Sc56Sb36Ca8 metallic glass / ML-r2SCAN+rVV10 (remark: a learned potential made the glass) / formation energy per atom: -0.7 eV per atom
delafossite AlAuO2(0001) surface (#166) / ML-r²SCAN / specific surface energy: 1.5 J m-2